- Mg2NbN3 (magnesium niobium nitride) (space group #44): ML-DD-r2SCANH with spin-orbit coupling energy by which the lowest direct gap exceeds the band gap with the DD-r2SCANH functional 0.336 eV